Q: What does ML-HSE06+SOC give for In0.5625Ga0.4375As/Al0.625Ga0.375As0.4375Sb0.5625 on InAs(001) (remark: this method failed a lab check)?
A: The electron barrier from the first layer into the second is 1.06 eV.

Q: What does ML-HSE06+SOC give for the interface of Ga0.4375In0.5625As with ZnTe0.75S0.25, pseudomorphic on GaSb(001) (remark: this method failed a lab check)?
A: The electron barrier from the first layer into the second is 1.08 eV.